These calculated values have been blurred a little, so none is exact

monoclinic Ga₂O₃, pair made of a Ca-for-Ga substitution and a Sn-for-Ga substitution | approximate HSE06 hybrid DFT | pairing energy (Fermi level in the middle of the gap, positive = bound) 0.57 eV
baddeleyite (ZrO₂), pair made of a Ge-for-Zr substitution and a Ti-for-Zr substitution | approximate HSE06 hybrid DFT (remark: the host may rearrange around Ge_Zr–Ti_Zr(+2)) | double donor level (2+/1+) above E_v 0.86 eV
4H-SiC in P6₃mc, no. 186, pair made of a S-for-C substitution and a S-for-C substitution | approximate HSE06 hybrid DFT | pairing energy (S(C)⁰ + S(C)⁰ ⇌ (S(C)–S(C))⁰, positive = bound) 0.31 eV
monoclinic HfO₂, pair made of a La-for-Hf substitution and a N-for-O substitution | approximate HSE06 hybrid DFT (remark: La_Hf–N_O(+4) may not be converged; the host may rearrange around La_Hf–N_O(+4)) | pairing energy (La(Hf)⁰ + N(O)⁴⁺ ⇌ (La(Hf)–N(O))⁴⁺, positive = bound) 1.11 eV
diamond cubic Si in Fd-3m, Se on Si's site next to Se on Si's site | approximate HSE06 hybrid DFT | pairing energy (neutral defects, positive = bound) 1.52 eV
alpha-quartz SiO₂ in P3₂21, no. 154, pair made of a B-for-Si substitution and interstitial K | approximate HSE06 hybrid DFT | donor level (1+/0) above E_v 1.5 eV
alpha-GaN, pair made of an Al-for-Ga substitution and a P-for-N substitution | approximate HSE06 hybrid DFT | pairing energy (neutral defects, positive = bound) -0.07 eV
alpha-Al₂O₃ in R3̄c, no. 167, pair made of a C-for-O substitution and a Hf-for-Al substitution | approximate HSE06 hybrid DFT | pairing energy (C(O)²⁺ + Hf(Al)¹⁺ ⇌ (C(O)–Hf(Al))³⁺, positive = bound) -0.49 eV